Machine-learning estimates, not calculations

- C-terminated antiperovskite-type Ti₃AlC(001) covered by TiN(001): ML-r2SCAN+rVV10 (remark: this method has passed no lab check, and failed one on pairs that react) work of separation 3.04 J/m²
- P-6m2 MoP(10-10) on R3m MoS2(0001): ML-r2SCAN+rVV10 (remark: this method failed a lab check: work of separation) work of separation 0.37 J/m²
- HfO₂(1̄11) (baddeleyite type) covered by Sc(0001): ML-r2SCAN+rVV10 (remark: this method failed a lab check: a work of adhesion's change between two substrates) work of separation 2.24 J/m²
- P6₃/mmc C(0001) on Pnma NiSi(111): ML-r2SCAN+rVV10 work of separation 0.73 J/m²
- W-terminated tungsten carbide-type WC(0001) covered by Pb(111): ML-r2SCAN+rVV10 (remark: this method has passed no lab check, and failed one on pairs that react) work of separation 2.6 J/m²
- Pm3̄m Ni₃Si(100) on F4̄3m GaAs(100): ML-r2SCAN+rVV10 (remark: this method failed a lab check: work of separation) work of separation 3.03 J/m²
- P6₃/m Ti₃Se₄(101̄0) on P3̄m1 Nd₂O₂Se(0001): ML-r2SCAN+rVV10 (remark: this method failed a lab check: work of separation) work of separation 1.11 J/m²
- Fm-3m Li2Te(111) on P-4m2 Ga2AsP(001) [zincblende (100)]: ML-r2SCAN+rVV10 work of separation 0.71 J/m²
- Fm3̄m Cu(100) on R3̄m BaTiF₆(112̄0): ML-r2SCAN+rVV10 (remark: this method failed a lab check: work of separation) work of separation 0.38 J/m²
- Pnma Co₂Si(001) on I4/mmm NbPd₃(101): ML-r2SCAN+rVV10 work of separation 5.16 J/m²
- P63/mmc Os(0001) on P42/mnm TaO2(110): ML-r2SCAN+rVV10 work of separation 2.42 J/m²
- Fm3̄m KH(100) on Pmc2₁ InGaN₂(100) [wurtzite (11-20)]: ML-r2SCAN+rVV10 work of separation 1.36 J/m²